lanthanum tin sulfide (La3SnS2) (space group P-3m1) / ML-r²SCAN / cohesive energy 5.38 eV/atom
palladium antimonide (Pd7Sb) (space group Fm-3m) / ML-r²SCAN / reflectance (633 nm) 66.3 %
Au6CS4ScTb (space group R3m) / ML-r²SCAN / distance to the next conduction band 0.40 eV
Co13Rh3 (space group Ama2) / ML-r²SCAN / lead of parallel spins over the best other order 118 meV per magnetic atom
La3Cr4Co3Ni2O21 (space group P-1) / ML-r2SCAN+U and HSE06 / reflectance below the gap 0.145
NiO7P2Sr (space group P-1) / ML-r2SCAN with spin–orbit coupling / valence spin splitting 0.01 meV
AlCu12PtRu2Y (space group C2/m) / ML-r²SCAN / cohesive energy 4.43 eV/atom
Rh2AuNi8 (space group C2/m) / ML-r²SCAN / wavelength (dip in reflectance) 514 nm